# Learned estimates of DFT results for materials that may not exist

Crystal  Space group  System  Functional  Change in total supercell magnetisation on introducing a vacancy [Bohr magnetons]
KSe<sub>2</sub>Tl  R-3m, No. 166  neutral Se monovacancy  ML-r2SCAN+rVV10  0.001
Mg<sub>5</sub>O<sub>18</sub>Ta<sub>4</sub>Zn<sub>3</sub>  P3, No. 143  neutral O monovacancy  ML-r2SCAN+U  -0.001
BaNi<sub>4</sub>O<sub>5</sub>  R3, No. 146  neutral O monovacancy  ML-r²SCAN  0.010
O<sub>5</sub>OsSb  Cc, No. 9  neutral O monovacancy  ML-r²SCAN  0.030
GaSe<sub>8</sub>Zr<sub>4</sub>  F-43m, No. 216  neutral Se monovacancy  ML-r²SCAN  0.000
Ag<sub>2</sub>BCo  Amm2, No. 38  neutral Ag monovacancy  ML-r²SCAN  0.014
CTiVZn  P6<sub>3</sub>mc, No. 186  neutral C monovacancy  ML-r²SCAN  0.006
AgCd<sub>2</sub>InSe<sub>4</sub>  I-42m, No. 121  neutral Ag monovacancy  ML-r²SCAN  0.000